* LuFeUO6 (space group Pnma): ML-r2SCAN+U maximum spin moment within an atomic sphere 4.0 μ_B
* Ta6Mn3V3Ni7Pt4 (space group P4mm): ML-r2SCAN meta-GGA maximum spin moment within an atomic sphere 3.2 μ_B
* Yb2Co2Rh3B4 (space group Fmmm): ML-r2SCAN meta-GGA maximum spin moment within an atomic sphere 0.5 μ_B
* BaOsIrB2 (space group Cccm): ML-r2SCAN meta-GGA maximum spin moment within an atomic sphere 0.2 μ_B
* Ba3MnCr4Pb2O19 (space group P-3m1): ML-r2SCAN+U maximum spin moment within an atomic sphere 3.3 μ_B
* Cu2Ni12As3Pd6Au (space group P4/mmm): ML-r2SCAN meta-GGA maximum spin moment within an atomic sphere 0.6 μ_B
* Fe4BiGa12 (space group Im-3): ML-r2SCAN meta-GGA maximum spin moment within an atomic sphere 1.9 μ_B
* WCuRuAu (space group P3m1): ML-r2SCAN meta-GGA maximum spin moment within an atomic sphere 0.4 μ_B